Estimates, from a fitted model

Each compound, then its ML-estimated band gap [eV]
IrSbSe | 1.05
Co0.5Ni0.5I2 (R-3m, rhombohedral) | 2.29
W0.9Mo0.1Se2 | 1.60
BaN2Na4 (P21/c, monoclinic) | 0.97
FeLi2O6S2 (R-3m, rhombohedral) | 3.20
Rb3Gd0.97La0.03As2O8 | 5.04
K3Ce0.01Nd0.99P2O8 | 7.34
RbSe4SiSm | 2.60